Rough figures, taken from calculations and perturbed at random

formula & symmetry & case & theory & remark & result \\
\hline
zinc-blende SiGe & F-43m & extra, interstitial H atom paired with a H atom at an interstitial site, an ordered alloy & approximate HSE06 & - & complex binding energy for total charge 0 2.03 eV \\
α-Al2O3 & R-3c & H at an interstitial site and substitutional Ti on the Al site on neighbouring sites & approximate HSE06 & - & transition level above valence band (-1/-2) 7.03 eV \\
cubic BAs & - & missing B atom beside Si at an As site & approximate HSE06 & - & 0/-1 ionization level above the VBM 0.89 eV \\
wurtzite GaN & - & H_i interstitial beside an extra, interstitial fluorine atom & approximate HSE06 & F_i–H_i can rearrange into a lower defect; F_i can rearrange into a lower defect & binding energy for all-neutral constituents 3.86 eV \\
2H-MoS2 & - & one P atom in place of a host S atom paired with P on the S sublattice at nearest-neighbour distance & approximate HSE06 & P_S–P_S(0) has its parts in two layers & pair binding energy for a Fermi level at the valence band's top -0.02 eV \\
monoclinic HfO2 & - & interstitial N in the first coordination shell of substitutional Si on the Hf site & approximate HSE06 & N_i can rearrange into a lower defect & energy lowering upon pairing, Si_Hf(0) + N_i(+3) → Si_Hf–N_i(+3) 2.52 eV \\
α-quartz SiO2 & P3221 & one H atom in an interstitial position as a nearest neighbour of substitutional Al on the Si site & approximate HSE06 & - & binding energy (positive if they attract) (Fermi level at the valence band's top) 0.48 eV \\
silicon & - & In on Si's site next to interstitial Fe & approximate HSE06 & - & binding energy of the pair in charge state 0 0.05 eV \\
crystalline InGaZnO4, with Ga and Zn ordered in rows & - & Al on Zn's site next to N on O's site & approximate HSE06 & Al_Zn–N_O(+5) has rearranged away from the named sites; Al_Zn–N_O(+5) may not be converged; the host may rearrange around Al_Zn–N_O(+5) & ε(+5/+1) above the valence band maximum 0.98 eV \\
monoclinic ZrO2 & P21/c & extra, interstitial H atom beside C in place of one O atom & approximate HSE06 & - & association energy for C_O(+2) + H_i(+1) → C_O–H_i(+3) 1.25 eV \\
β-Si3N4 & - & nearest-neighbor pair of a Si atom occupying a N site and Al at a Si site & approximate HSE06 & Al_Si–Si_N(+4) may not be converged & binding energy (positive if they attract) (Al_Si(0) + Si_N(+2) + 2 h⁺ → Al_Si–Si_N(+4)) 3.72 eV \\
CdTe & - & Ge atom at an interstitial site in charge state +2, zinc-blende & approximate HSE06 & - & migration barrier (in all three dimensions) 1.01 eV \\
3C-SiC & F-43m & N_C substitution next to an extra, interstitial H atom & approximate HSE06 & - & binding energy of the +2 complex -0.18 eV \\
Cu2O & Pn-3m & Mg_Cu-V_O complex & approximate HSE06 & Mg_Cu–v_O(+1) has rearranged away from the named sites & binding energy (positive if they attract) (Fermi level at the valence band's top) 0.33 eV \\
diamond & - & N at a site normally held by C immediately neighbouring the Ge_C substitutional defect & approximate HSE06 & - & reaction energy gain for Ge_C(0) + N_C(-1) → Ge_C–N_C(-1) 1.48 eV \\
HfZrO4 & Pc & La on Hf's site next to Y on Zr's site, an ordered alloy & approximate HSE06 & the host may rearrange around La_Hf–Y_Zr(+2); the host may rearrange around La_Hf(+1); the host may rearrange around Y_Zr(+1) & binding energy (positive if they attract) (La_Hf(+1) + Y_Zr(+1) → La_Hf–Y_Zr(+2)) 1.02 eV \\
rutile TiO2 & P42/mnm & vacant oxygen site next to a V_O vacancy & approximate HSE06 & sensitive to the host's soft mode; v_O–v_O(+4) may not be converged & transition level below conduction band (+4/0) 0.1 eV \\
h-BN & P63/mmc & extra H atom between lattice sites directly beside one Mg atom in place of a host B atom & approximate HSE06 & - & binding energy (positive if they attract) (Mg_B(0) + H_i(+1) → Mg_B–H_i(+1)) 2.71 eV \\
LiTaO3 & R3c & mobile interstitial La in charge state +3, rhombohedral & approximate r2SCAN & - & migration barrier (within the (0 0 1) plane) 5.19 eV \\
wurtzite ZnO & - & 1NN complex of S at a site normally held by O with a single Zn vacancy & approximate HSE06 & S_O–v_Zn can rearrange into a lower defect & transition level above valence band (+1/0) 0.85 eV \\
ZB InP & - & Cd on In's site next to a vacancy of P & approximate HSE06 & - & E_B (neutral) 2.23 eV \\
quartz-type GeO2 & - & nearest-neighbour pair of the P-on-Ge substitution and an extra H atom between lattice sites & approximate HSE06 & - & complex binding energy with E_F at the host's own trapped hole's level -0.81 eV \\
CaF2 & Fm-3m & interstitial H atom, q = -1, fluorite-type & approximate r2SCAN & - & activation energy for migration (in all three dimensions) 0.34 eV \\
bixbyite Sc2O3 & - & interstitial Ag atom carrying total charge +1 & approximate HSE06 & - & energy barrier for diffusion (excluding formation) (in all three dimensions) 1.49 eV \\